# Output of a DFT surrogate for real and hypothetical materials (not first-principles results)

| Compound | Symmetry | System | Theory | Result |
|---|---|---|---|---|
| (110) NbLaO4 surface | C2/c | from the bulk band edges | ML-r²SCAN | E_vac − E_VBM 5.3 eV |
| CeLiRbO3 | Cmcm | neutral O monovacancy, O-rich | ML-r²SCAN | defect formation energy 5.4 eV |